Rough figures, taken from calculations and perturbed at random

formula  space group  system  theory  remark  result
α-Al2O3  -  nearest-neighbor pair of substitutional Ge on the Al sublattice and a Ga_Al substitution  approximate HSE06  some electrons of Ga_Al–Ge_Al(-3) may be the host's own  -1/-3 charge-state transition energy above the VBM 7.48 eV
HfO2  Pca21  titanium in place of one hafnium atom next to zirconium in place of one hafnium atom  approximate HSE06  -  binding energy (positive if they attract) (Ti_Hf(0) + Zr_Hf(0) → Ti_Hf–Zr_Hf(0)) 0.15 eV